Estimated by a model fitted to DFT

crystal; space group; case; functional; result
monoclinic HfO2; P21/c; interstitial Mn in the first coordination shell of Mn substituting for Hf; ML-estimated HSE06; pair binding energy at total charge +3 1.38 eV
HfZrO4; Pc; nearest-neighbor pair of an extra, interstitial fluorine atom and an extra, interstitial copper atom, an ordered alloy; estimated HSE06; binding energy of the -2 complex 0.36 eV
monoclinic ZrO2; P21/c; V_Zr-V_Zr complex; ML-predicted HSE06; binding energy (positive if they attract) (v_Zr(-1) + v_Zr(0) → v_Zr–v_Zr(-1)) 1.31 eV
zinc-blende CdTe; -; B at a site normally held by Cd immediately neighbouring substitutional La on the Cd site; ML-predicted HSE06; binding energy evaluated at the conduction band's bottom -0.05 eV
β-Si3N4; P63/m; Sc on Si's site next to Ti on Si's site; estimated HSE06; binding energy of the -1 complex 0.08 eV
α-quartz SiO2; P3221; complex of an As_O substitution and a K_Si substitution; estimated HSE06; fixed-charge binding energy (q = +1) 6.73 eV
wurtzite ZnO; P63mc; substitutional As on the O sublattice next to interstitial Zn; estimated HSE06; pair binding energy (As_O(+1) + Zn_i(+2) → As_O–Zn_i(+3)) -0.23 eV
corundum (Al2O3); -; complex of P in place of one O atom and a Zr atom occupying an Al site; estimated HSE06; complex binding energy with E_F at the valence band's top -1.56 eV
3C-SiC; -; As replacing a Si atom paired with P on the C site; ML-HSE06; energy released by the reaction As_Si(+1) + P_C(+1) + e⁻ → As_Si–P_C(+1) -0.25 eV
2H-MoS2; P63/mmc; Si occupying one S site adjacent to substitutional Nb on the Mo site; ML-HSE06; fixed-charge binding energy for Nb_Mo(-1) + Si_S(0) → Nb_Mo–Si_S(-1) -0.11 eV
tetragonal rutile SnO2; -; Li atom occupying a Sn site beside C on the Sn site; estimated HSE06; binding energy with the Fermi level at mid-gap 1.41 eV
crystalline InGaZnO4, with Ga and Zn ordered in rows; -; substitutional Mn on the In site with Ga occupying one Zn site as its nearest neighbour; surrogate HSE06; reaction energy gain for Ga_Zn(+1) + Mn_In(0) → Ga_Zn–Mn_In(+1) 0.08 eV
C; Fd-3m; Sc_C-Sn_C pair; ML-HSE06; binding energy evaluated at the valence band's top 4.34 eV
wurtzite AlN; P63mc; Fe substituting for Al paired with an Y atom occupying an Al site; surrogate HSE06; fixed-charge binding energy (q = +1) 0.23 eV
wurtzite GaN; -; Be atom at an interstitial site beside Mo substituting for Ga; surrogate HSE06; binding energy, neutral complex from neutral partners 1.09 eV
zircon, ZrSiO4; -; Ge_Zr-N_i complex; ML-estimated HSE06; binding energy (attraction positive) for Ge_Zr(0) + N_i(0) → Ge_Zr–N_i(0) 0.78 eV
orthorhombic Si2N2O; -; Sc on the Si sublattice paired with the O_i defect at nearest-neighbour distance; surrogate HSE06; binding energy (positive if they attract) (Sc_Si(-1) + O_i(0) → Sc_Si–O_i(-1)) 0.59 eV
monoclinic Ga2O3; -; B substituting for Ga next to a B atom occupying a Ga site; estimated HSE06; binding energy (positive if they attract) (B_Ga(0) + B_Ga(+1) → B_Ga–B_Ga(+1)) 0.41 eV
bixbyite Y2O3; -; nearest-neighbour pair of the Zn-on-Y substitution and a single Hf atom replacing Y; ML-predicted HSE06; pair binding energy (Hf_Y(-1) + Zn_Y(-1) → Hf_Y–Zn_Y(-2)) 0.8 eV
zinc-blende InP; -; single Se atom replacing P paired with a single C interstitial at nearest-neighbour distance; ML-HSE06; association energy for Se_P(+1) + C_i(+2) → Se_P–C_i(+3) -0.73 eV
germanium; -; sulfur on the germanium site next to tellurium in place of one germanium atom; ML-estimated HSE06; binding energy of the neutral pair 1.67 eV
bixbyite In2O3; -; interstitial Mn atom and a vacancy left by a missing In atom side by side; ML-estimated HSE06; Fermi-level-dependent binding energy at mid-gap 3.64 eV
hexagonal La2O3; P-3m1; Lu-on-La substitution next to the Zr-on-La substitution; ML-predicted HSE06; binding energy (positive if they attract) (between neutral defects) 0.16 eV
wurtzite BeO; P63mc; Mg_Be-Si_Be pair; surrogate HSE06; neutral-state association energy 0.57 eV
diamond cubic silicon; #227; complex formed by the Si self-interstitial and the vanadium interstitial; estimated DFT-HSE06; binding energy of the complex (Fermi energy at the conduction band edge, > 0 is attractive) 2.45 eV
2H-WSe2; P63/mmc; single C interstitial adjacent to one Sc atom in place of a host W atom; ML-HSE06; binding energy (positive if they attract) (between neutral defects) 3.16 eV